Q: What does ML-r2SCAN give for Sc4PtPd2Co (space group R-3m)?
A: The ħω_p is 4.3 eV.

Q: What does ML-r2SCAN give for the Nb3Sb/GaN(10-10) contact?
A: The interfacial energy is 1.3 J/m2.

Q: What does ML-r2SCAN+rVV10 give for the La4Cu2O (31-1) surface (space group C2/m)?
A: The work function is 2.9 eV.

Task: estimate the ML-r2SCAN with HSE06 band edges result for the Yb3Ge5/AlAs(110) contact (remark: this method failed a lab check).
Answer: E_c − E_F at the interface 0.7 eV